Calculated results with some random noise added

{"compound": "Al2O3", "space_group": "C2/m", "system": "Be migration by the interstitial mechanism, θ-phase, charge +2", "method": "approximate r2SCAN", "migration barrier (along [0 1 0]) [eV]": 0.88}
{"compound": "polar orthorhombic HfO2", "system": "first-neighbour pair formed by Ta at a site normally held by Hf and Y on the Hf sublattice", "method": "approximate HSE06", "E(0/-1) − E_VBM [eV]": 4.83}